These calculated values have been blurred a little, so none is exact

Formula, Symmetry, Case, Functional, Remark, Result
sapphire (Al2O3), -, nearest-neighbour configuration of Zr occupying one Al site and Zr at a site normally held by Al, approximate HSE06, -, -1/-2 thermodynamic level (from VBM) 7.69 eV
4H-SiC, -, vacancy of Si next to interstitial F, approximate HSE06, v_Si–F_i can rearrange into a lower defect, -2/-3 ionization level above the VBM 2.64 eV
beta-Ga2O3, C2/m, S on O's site next to interstitial Ga, approximate HSE06, at or just beyond a band edge in HSE06, "+1/-1 level, VBM-referenced 4.47 eV"
C, Fd-3m, first-neighbour pair formed by substitutional Be on the C site and N at a site normally held by C, approximate HSE06, -, transition level for +1/0 relative to the VBM 0.54 eV
cubic BN, -, Be replacing a B atom next to a V_B vacancy, approximate HSE06, Be_B–v_B(-3) may not be converged; Be_B–v_B(-4) may not be converged; Be_B–v_B can rearrange into a lower defect, location of ε(-3/-4) above the valence band edge 4.75 eV
wurtzite ZnO, -, complex of a V_O vacancy and a vacant Zn site, approximate HSE06, -, pair binding energy at total charge +2 1.09 eV
MgO, Fm-3m, "vacancy-mediated nickel diffusion, rock-salt, on Mg's site, paired with a vacancy of Mg, charge -2, unpaired electrons: 2", approximate r2SCAN, -, migration energy (in all three dimensions) 2.28 eV
BAs, F-43m, "Zn_B bound to a nearest-neighbour B vacancy in charge state -4, zinc-blende", approximate r2SCAN, "The guest and the vacancy have formal charges of one sign, so they may repel, and be kept together only by the definition; In r2SCAN a form with the empty site further from the guest, or the host further rearranged, lies up to 0.2 eV below the lowest compact form; The r2SCAN search in 216 sites also met a path whose top is at only about 3.1 eV", activation energy for migration (in all three dimensions) 3.42 eV
GaSb, F-43m, "C on interstitial sites in charge state 0, zinc-blende", approximate HSE06, -, energy barrier for diffusion (excluding formation) (in all three dimensions) 0.74 eV
α-quartz GeO2, P3121, Hf on Ge's site next to a vacancy of O, approximate HSE06, -, binding energy with the Fermi level at the conduction band's bottom -0.58 eV
"SiGe, ordered as zinc blende (the real alloy is random)", -, complex of substitutional P on the Ge sublattice and substitutional P on the Ge sublattice, approximate HSE06, P_Ge–P_Ge(0) can rearrange into a lower defect; P_Ge–P_Ge can rearrange into a lower defect, Fermi-level-dependent binding energy at the conduction band's bottom -0.19 eV
cubic Sc2O3, Ia-3, N on O's site next to a vacancy of O, approximate HSE06, -, transition level below conduction band (0/-1) 1.2 eV